Estimates for ideal, clean interfaces

| compound | method | remark | work of separation [J/m²] |
|---|---|---|---|
| Fm-3m Na2O(111) on Immm RbO(011) | ML-predicted r²SCAN+rVV10 | - | 0.2 |
| Pt(111)/PtGe₂(101) | ML-predicted r²SCAN+rVV10 | - | 3.2 |
| TlI(010)/CaMg₂Bi₂(0001) | ML-predicted r²SCAN+rVV10 | - | 0.4 |
| Na(110)/monoclinic tungsten trioxide-structured WO₃(001) interface | ML-predicted r²SCAN+rVV10 | this method failed a lab check: a work of adhesion's change between two substrates | 1.8 |
| TiSi₂(010) (Cmcm)/YAlO₃(001) | ML-predicted r²SCAN+rVV10 | this method failed a lab check: work of separation | 1.7 |
| K₃OI(100)/BaF₂(111) | ML-predicted r²SCAN+rVV10 | - | 0.6 |
| Rh(001) on CaTiO3(001) (orthorhombic perovskite structure) | ML-predicted r²SCAN+rVV10 | this method failed a lab check: a work of adhesion's change between two substrates | 1.5 |
| Pd(100)/CuCrO₂(11̄02) | ML-predicted r²SCAN+rVV10 | this method failed a lab check: work of separation | 1.8 |
| Nb₄N₅(001)/P(010) | ML-predicted r²SCAN+rVV10 | this method failed a lab check: work of separation | 0.9 |
| Tm(0001)/RbN₃(100) | ML-predicted r²SCAN+rVV10 | this method failed a lab check: work of separation | 1.4 |
| Pt₂B(0001)/ZrTe₂(0001) | ML-predicted r²SCAN+rVV10 | - | 1.3 |
| YPt₃(110)/NbTe₂(201̄) | ML-predicted r²SCAN+rVV10 | - | 1.9 |
| HoRh(110)/YOF(011̄2) | ML-predicted r²SCAN+rVV10 | this method failed a lab check: work of separation | 1.1 |
| TaB₂(101̄2)/Ba₃P₄(110) | ML-predicted r²SCAN+rVV10 | this method failed a lab check: work of separation | 2.3 |
| TbHg(110)/HfB₁₂(110) | ML-predicted r²SCAN+rVV10 | - | 3.5 |
| HoHg(111)/CaF₂(111) | ML-predicted r²SCAN+rVV10 | this method failed a lab check: work of separation | 0.8 |
| Ni(001) on WO2(111) (tugarinovite structure) | ML-predicted r²SCAN+rVV10 | this method has passed no lab check, and failed one on pairs that react | 2.4 |
| TaB(111)/NbSb₂(101̄) | ML-predicted r²SCAN+rVV10 | - | 2 |
| TmMg(110)/MgB₂(101̄1) | ML-predicted r²SCAN+rVV10 | - | 2.5 |
| Ca₃WO₆(101̄)/RbDyO₂(101̄4) | ML-predicted r²SCAN+rVV10 | - | 1.1 |
| AgAuF₄(100)/Ba₂ZnO₃(001) | ML-predicted r²SCAN+rVV10 | - | 1 |
| In(101)/V₃Sb(111) | ML-predicted r²SCAN+rVV10 | - | 2.7 |
| ZrSiS(001)/K₂PdCl₆(111) | ML-predicted r²SCAN+rVV10 | this method failed a lab check: work of separation | 0.3 |
| In(001)/Mo₃Ge(100) | ML-predicted r²SCAN+rVV10 | - | 2.7 |
| TiB(101)/TaIrTe₄(001) | ML-predicted r²SCAN+rVV10 | - | 2 |
| P6/mmm NdGa2(0001) on Pm-3m RuAl(110) | ML-predicted r²SCAN+rVV10 | - | 3.5 |
| CoAl(110)/lithiophosphate-structured Li₃PO₄(010) interface | ML-predicted r²SCAN+rVV10 | this method failed a lab check: a work of adhesion's change between two substrates | 0.5 |
| TbTe(100)/FeRh(100) | ML-predicted r²SCAN+rVV10 | - | 2.5 |
| Ba(110)/rutile-structured MgF₂(101) interface | ML-predicted r²SCAN+rVV10 | this method failed a lab check: a work of adhesion's change between two substrates | 0.6 |
| NaN₃(011̄2)/ferroelectric orthorhombic HfO₂(100) | ML-predicted r²SCAN+rVV10 | - | 0.9 |
| BaAg₅(0001)/TeO₃(0001) | ML-predicted r²SCAN+rVV10 | this method failed a lab check: work of separation | 3.5 |
| ScGe(001)/Mo₃Si(100) | ML-predicted r²SCAN+rVV10 | - | 3.6 |